Surrogate-model predictions

Calculations on Fm-3m Yb(100) on Fm-3m PbTe(100) with ML-predicted r2SCAN+rVV10 (remark: this method failed a lab check: work of separation) yield a work of separation of 1.33 J/m².

With ML-predicted r2SCAN+rVV10, we obtain for Ta2B (101) (I4/mcm) grown on LuPd (110) (Pm-3m) a work of separation of 3.27 J/m².

Calculations on ZrRu (110) (Pm-3m) grown on GdNbO4 (110) (C2/c) with ML-predicted r2SCAN+rVV10 (remark: this method failed a lab check: work of separation) yield a work of separation of 1.95 J/m².

With ML-predicted r2SCAN+rVV10, we obtain for LaPb3 (100) (Pm-3m) grown on OsSi (100) (P2_13) (remark: this method failed a lab check: work of separation) a work of separation of 2.97 J/m².

Calculations on P63/mmc Dy(10-11) on P63/mmc Ti3Al(10-10) with ML-predicted r2SCAN+rVV10 yield a work of separation of 2.91 J/m².

With ML-predicted r2SCAN+rVV10, we obtain for V2GaC (10-10) (P6_3/mmc) grown on PtIn2 (110) (Fm-3m) a work of separation of 1.59 J/m².

With ML-predicted r2SCAN+rVV10, we obtain for AgMg(110) on MoSi2(101) (molybdenum disilicide structure) (remark: this method has passed no lab check, and failed one on pairs that react) a work of separation of 2.24 J/m².

With ML-predicted r2SCAN+rVV10, we obtain for Na3As (10-10) (P6_3/mmc) grown on Nd2O3 (0001) (P-3m1) a work of separation of 0.5 J/m².